Estimated by a model fitted to DFT

According to ML-DFT-HSE06, Sn on Ti's site next to interstitial Co in tetragonal SrTiO3 (I4/mcm) has a binding energy of the complex (energy cost of separating the pair) for (Sn_Ti–Coᵢ)[3+] formed from Sn_Ti[0] + Coᵢ[3+] of -0.01 eV. At the ML-DFT-HSE06 level, nitrogen in an interstitial position paired with fluorine in an interstitial position in monoclinic hafnium oxide shows a binding energy of the complex (energy cost of separating the pair) for Fermi level at the host's own trapped hole's level of 0.46 eV. At the surrogate DFT-HSE06 level, O on N's site next to Zr on Ga's site in wurtzite GaN (P63mc) shows a binding energy of the complex (energy cost of separating the pair) for (O_N–Zr_Ga)[2+] formed from O_N[+] + Zr_Ga[+] of -0.49 eV. According to ML-predicted DFT-HSE06, Ta on Al's site next to a vacancy of O in rhombohedral LaAlO3 (R-3c) has a binding energy of the complex (energy cost of separating the pair) for neutral pair from neutral constituents of 0.91 eV.